Surrogate-model predictions for known or invented materials (not simulated directly).

ML-r2SCAN+rVV10 gives Rb3NaAg2Sb2 (Pm, #6) an electron effective mass m* of 0.38 m_0.
ML-DFT-r2SCAN gives a V(Fe)^{×} center in LiIrFe (C2/m, #12) (Fe-rich) a defect formation energy of 1.33 eV.
an ML model of a dielectric-dependent hybrid+SOC gives SrSn0.75Ge0.25O3/LaAlO3 on KTa0.5Sb0.5O3(001) (remark: this method failed a lab check) a CBO (LaAlO3 relative to SrSn0.75Ge0.25O3) of 1.80 eV.
ML-DFT-HSE06 predicts that NiMg2F6 (P42/mnm, #136) has a predicted bandgap of 6.71 eV.
ML-DFT-r2SCAN predicts that BaTl4F12 (Im-3m, #229) has a plasma frequency of 3.23 eV.
an ML model of the study of a defect (r2SCAN, against HSE06's band edges, with one trapped carrier's self-interaction removed) predicts that a H(i) center in MgAl2O4 (magnesium aluminum oxide) (Pnma, #62) (remark: further charges may be stable) has a defect formation energy E_f (E_F at midgap, most favorable chemical potentials) of 2.15 eV.
ML-DFT-r2SCAN gives Zr in Au at 800 K a grain boundary segregation free energy of -0.18 eV.
ML-DFT-r2SCAN predicts that ScCuSb (F-43m, #216) has an E_f of -0.58 eV per atom.
ML-r2SCAN+rVV10 with HSE06 band edges predicts that arsenic(01-12)/monolayer zirconium disulfide (remark: this method failed a lab check) has a Schottky barrier height for electrons of 0.27 eV.
ML-DFT-r2SCAN gives a (001) slab of SrCuGaP2 (P21/c, #14) a surface energy σ of 0.67 J/m².
ML-r2SCAN+rVV10 predicts that a-Co28B23C49 (1.827 g/cm3) (remark: a learned potential made the glass) has an elastic modulus of 159 GPa.
an ML model of a dielectric-dependent hybrid+SOC predicts that the β-AlGaO3/β-AlIn0.25Ga0.75O3 heterojunction grown on β-Al0.75Ga1.25O3(−201) (remark: this method failed a lab check) has a CBO (β-AlIn0.25Ga0.75O3 relative to β-AlGaO3) of -0.25 eV.
ML-r2SCAN+rVV10 predicts that Cs3Y2BiSe6 (C2/m) has a predicted bandgap of 2.66 eV.
ML-DFT-r2SCAN predicts that a (001) slab of Th2Sc2Hf5P10 (P-1, #2) has a workfunction of 3.92 eV.
ML-DFT-HSE06 predicts that BaSrW2O8 (I-4m2, #119) has an ε_s of 6.9.
ML-DFT-r2SCAN gives the (001) surface of ScNb14Sn7Pd (Pmmm) a workfunction of 3.89 eV.